Estimated by a model fitted to DFT

At the ML-HSE06 level, the nearest-neighbour pair of an interstitial Li atom and substitutional Cu on the Ga site in β-Ga2O3 (remark: shallow levels aren't counted) shows a +2/+1 charge-state transition energy above the VBM of 0.23 eV.
At the ML-predicted HSE06 level, an extra, interstitial hydrogen atom paired with a lithium interstitial in monoclinic HfO2 (space group P21/c) (remark: shallow levels aren't counted) shows a transition level for +2/0 relative to the VBM of 3.71 eV.
According to surrogate HSE06, the Te_Ge-Li_i pair in diamond-cubic Ge (space group Fd-3m) (remark: shallow levels aren't counted) has a transition level above valence band (+3/+1) of 0.44 eV.
At the ML-estimated HSE06 level, substitutional Hf on the Ga site and an extra Be atom between lattice sites side by side in wurtzite GaN (remark: shallow levels aren't counted) shows a ε(+3/+1) referenced to the valence band edge of 2.84 eV.
According to surrogate HSE06, a complex of Cd at a site normally held by Si and Be at a site normally held by Si at nearest-neighbour separation in ZrSiO4 (space group I41/amd) (remark: shallow levels aren't counted) has a transition level above valence band (0/-1) of 1.44 eV.
At the ML-HSE06 level, a vacant O site beside Lu on the Si site in orthorhombic Si2N2O (remark: shallow levels aren't counted) shows a -1/-2 charge-state transition energy above the VBM of 6.38 eV.
According to ML-predicted HSE06, Bi occupying one Si site in the first coordination shell of the Si vacancy in SiGe, ordered as zinc blende (the real alloy is random) (remark: shallow levels aren't counted) has a 0/-1 thermodynamic level (from VBM) of 0.51 eV.
According to estimated HSE06, a nearest-neighbor pair of interstitial O and Si substituting for O in α-quartz SiO2 (remark: shallow levels aren't counted) has a thermodynamic charge transition level (+4/+3) from the valence band of 0.16 eV.